compound & space group & theory & elastic shear modulus [GPa] \\
\hline
Mg₂ZrAu₅ & No. 139 & ML-r2SCAN & 37.9 \\
ScHfO₃ & No. 11 & ML-r2SCAN & 74 \\
PtCuP₆ & No. 12 & ML-r2SCAN & 62 \\
Ni2InSb3 & P21 & ML-r2SCAN+rVV10 & 47.5 \\
AcW4Zr2N9 & F-43m & ML-r2SCAN & 110 \\
ordered Ba₀.₅Ca₀.₅In₂AgSb & No. 166 & ML-r2SCAN+rVV10 & 20.5 \\
Rh4InSb12 & Im-3 & ML-r2SCAN+rVV10 & 45.9 \\
Sr₃Rh₂Bi₃ & No. 123 & ML-r2SCAN & 22.8 \\